These calculated values have been blurred a little, so none is exact

According to approximate HSE06, a single Ge vacancy next to the Hf-on-Ge substitution in alpha-quartz GeO2 (P3121) (remark: v_Ge can rearrange into a lower defect) has a neutral binding energy of 2.35 eV.
According to approximate HSE06, the first-neighbour pair formed by C substituting for O and the Mg_Ga substitutional defect in β-Ga2O3 (remark: the host may rearrange around C_O–Mg_Ga(+1); the host may rearrange around C_O(+2)) has a complex binding energy for total charge +1 of 0.79 eV.
According to approximate HSE06, C on Al's site next to a vacancy of O in α-Al2O3 (R-3c) (remark: C_Al–v_O(+3) may not be converged; C_Al–v_O can rearrange into a lower defect) has a pair binding energy at total charge +3 of 0.47 eV.
At the approximate HSE06 level, N on the O sublattice directly beside a vacancy left by a missing In atom in InGaZnO4 (P2/m) (an ordered alloy) (remark: the host may rearrange around v_In(0)) shows a binding energy of the neutral pair of 3.75 eV.
At the approximate HSE06 level, H at an interstitial site in the first coordination shell of N at a site normally held by O in bixbyite In2O3 (remark: N_O–H_i(+6) is lower with its parts further apart; N_O–H_i(+6) may not be converged; the host may rearrange around N_O–H_i(+6); N_O(+5) may not be converged) shows a charge-conserving binding energy for N_O(+5) + H_i(+1) → N_O–H_i(+6) of -1.38 eV.
According to approximate HSE06, a complex of a Zn atom occupying a Si site and a C atom at an interstitial site in diamond cubic Si (Fd-3m) (remark: Zn_Si–C_i(+1) can rearrange into a lower defect; Zn_Si–C_i(+1) has rearranged away from the named sites; the host may rearrange around Zn_Si–C_i(+1); Zn_Si–C_i can rearrange into a lower defect) has a binding energy (positive if they attract) (Zn_Si(0) + C_i(+1) → Zn_Si–C_i(+1)) of 1.71 eV.
At the approximate HSE06 level, the P_C-P_Si pair in 4H-SiC shows a binding energy (positive if they attract) (Fermi level at the valence band's top) of -0.13 eV.
At the approximate HSE06 level, a nearest-neighbor pair of substitutional Nb on the Hf sublattice and C substituting for O in monoclinic HfO2 shows a pair binding energy (C_O(-2) + Nb_Hf(+1) → C_O–Nb_Hf(-1)) of 1.97 eV.
At the approximate HSE06 level, a La_Zr substitution paired with yttrium substituting for zirconium in monoclinic ZrO2 shows a binding energy at E_F = mid-gap of -0.37 eV.
At the approximate HSE06 level, O occupying one As site and the Be-on-Al substitution on neighbouring sites in zinc-blende AlAs shows an equilibrium binding energy at mid-gap of 0.75 eV.
At the approximate HSE06 level, a nearest-neighbor pair of the Ga vacancy and In in place of one Ga atom in wurtzite GaN (remark: In_Ga–v_Ga can rearrange into a lower defect) shows a binding energy (positive if they attract) (Fermi level at the conduction band's bottom) of 0.27 eV.
At the approximate HSE06 level, Hf occupying one Al site immediately neighbouring one Li atom in place of a host Al atom in wurtzite AlN shows a binding energy (positive if they attract) (between neutral defects) of 4.21 eV.
At the approximate HSE06 level, a complex of an O_P substitution and O replacing a P atom in zinc-blende GaP (F-43m) shows a binding energy of the complex formed via O_P(-1) + O_P(-1) → O_P–O_P(-2) of 0.02 eV.
At the approximate HSE06 level, interstitial C next to interstitial C in C (Fd-3m) shows a binding energy with pair and constituents neutral of 6.55 eV.
According to approximate HSE06, the C_Si substitutional defect immediately neighbouring S on the O sublattice in α-quartz SiO2 (remark: C_Si–S_O can rearrange into a lower defect) has a stabilization energy of the pair in C_Si(0) + S_O(+1) → C_Si–S_O(+1) of 1.29 eV.
According to approximate HSE06, substitutional Mg on the Ti site in the first coordination shell of the O vacancy in rutile TiO2 (P42/mnm) (remark: sensitive to the host's soft mode) has a defect-pair binding energy for Mg_Ti(-2) + v_O(+2) → Mg_Ti–v_O(0) of -0.07 eV.
At the approximate HSE06 level, substitutional P on the Si site with P substituting for Si as its nearest neighbour in β-Si3N4 shows a binding energy for P_Si(-1) + P_Si(-1) → P_Si–P_Si(-2) of 0.18 eV.
According to approximate HSE06, Sr on La's site next to a vacancy of O in A-type La2O3 has a reaction energy gain for Sr_La(-1) + v_O(-2) → Sr_La–v_O(-3) of -0.37 eV.
According to approximate HSE06, a complex of C replacing a S atom and a Ta atom occupying a W site in 2H-WS2 (P63/mmc) has a binding energy (positive if they attract) (C_S(0) + Ta_W(-1) → C_S–Ta_W(-1)) of 0.09 eV.
At the approximate HSE06 level, one Ga atom in place of a host Sb atom immediately neighbouring Be at a site normally held by Ga in zinc-blende GaSb (F-43m) shows a binding energy (attraction positive) for Be_Ga(-1) + Ga_Sb(-2) → Be_Ga–Ga_Sb(-3) of -0.99 eV.